ML-r2SCAN+rVV10 predicts that Y3GaSe6 in P1 has an energy offset of the second conduction band from the first of 0.19 eV.

ML-r2SCAN+rVV10 predicts that Ba3ScSb3 in Cmce has an energy offset of the second conduction band from the first of 0.06 eV.

ML-r2SCAN+rVV10 predicts that GaIrS3 in P21/m has an energy offset of the second conduction band from the first of 0.20 eV.

ML-r2SCAN+rVV10 gives C11H11NO3Mo2 in P-1 an energy offset of the second conduction band from the first of 0.03 eV.